Rough figures, taken from calculations and perturbed at random.

System: S substituting for Ge in atomic layer 1 (site 7, coordinated by 3 Ti, 1 Ge and 2 Si) in wide sample 2 of the interface between Si0.5Ge0.5 and amorphous Ti0.50(Si,Ge)0.50; functional: approximate r2SCAN (VASP, relaxed); electron SBH shift: -0.06 eV.
Approximate HSE06 predicts the metastable E_c − ε(2−/3−) for a pair made of cadmium-site sodium and a cadmium vacancy in sphalerite-type cadmium(II) telluride to be 0.42 eV.
For the E_c − ε(2−/3−) of B on C's site next to Mg on Si's site in 4H-SiC (P63mc) (remark: B_C–Mg_Si can rearrange into a lower defect), approximate HSE06 yields -0.2 eV.
Property: highest transition state energy for dopant hopping; system: aluminum-vacancy-assisted migration of aluminum-site scandium in θ-aluminium oxide (charge state -3); approximate HSE06 value: about 2.3 eV.
For the upper bound on the 3D migration barrier of chlorine diffusing interstitially in θ-aluminium oxide (charge state -1), approximate r²SCAN yields 3.46 eV.
With the approximate HSE06+SOC functional, the valence band offset E_v(Zn0.6875Cd0.3125Te) − E_v(CdSe) for the interface of ZnCdTe (Zn fraction 0.6875) with CdSe grown on CdS0.5625Te0.4375(110) works out to 0.77 eV.
Note on a bilayer with MgAl2Se4 on top of Bi2Se3 (remark: unreliable, as it has next to no gap): conduction band offset E_c(MgAl2Se4) − E_c(Bi2Se3) with approximate r2SCAN+rVV10 with HSE06 band edges is 2.03 eV.
The value we adopt for the approximate HSE06+SOC valence band offset E_v(Si0.53125Ge0.46875) − E_v(Si0.25Ge0.75) of Si0.53125Ge0.46875/Si0.25Ge0.75 on Ge(110) is 0.03 eV.
Turning to Ga migration by the vacancy mechanism in AlN (P63mc, wurtzite, on Al's site, paired with a vacancy of Al, charge -3), the approximate r²SCAN migration energy in the (0 0 1) plane amounts to 2.2 eV.
When CuAu(101) on Y2SiO5(−111) is treated with approximate r2SCAN+rVV10 with HSE06 band edges, the φ_Bn is about 2.99 eV.
Entry for a Σ11(113) grain boundary in Rh with P in hole 2: approximate r²SCAN segregation energy per defect = about -0.55 eV.
